## In3Te2As3Se (space group Pmm2, #25), temperature: 300
ML-r2SCAN+rVV10 results
isotopically pure average lattice thermal conductivity at 300 K (r2SCAN, BTE): 3.2 W/m·K

## Bi in Ru at 700 K
ML-DFT-r2SCAN results
grain boundary segregation free energy: -1.0 eV